According to ML-r2SCAN+rVV10, triclinic ordered Ga0.5Al1.5Te3 in No. 1 has an isotope-pure κ_ph at T = 300 K, averaged over directions (BTE, r2SCAN) of 4 W/m·K.
At the ML-r2SCAN+rVV10 level, amorphous Zr51Zn49 oxide (remark: a learned potential made the glass) shows a Young's modulus (Y) of 117 GPa.
According to ML-r2SCAN+rVV10 with HSE06 band edges, Ga4GeO8(001) on FeSe2(010), fit 2 has a valence band offset of Ga4GeO8 with respect to FeSe2 of -2.9 eV.
At the ML-r²SCAN level, orthorhombic B4Cr3Ge in No. 47 shows an E_form of -0.2 eV per atom.
According to ML-r²SCAN, monoclinic Cr4Ga3In16Ni9Ti2 in No. 12 has a Drude plasma energy ħΩ_p of 2.1 eV.
According to ML-HSE, monoclinic Cs2O12TiW3 in No. 5 has an estimated bandgap of 4.1 eV.
According to ML-r2SCAN+rVV10, the 1L TiS3/WSi2(110) interface has an unrelaxed W_sep of 1.9 J m-2.
At the ML-r²SCAN level, Zn0.72Mg0.14Si0.14O1.14 glass (remark: a learned potential made the glass) shows an ε(0) of 11.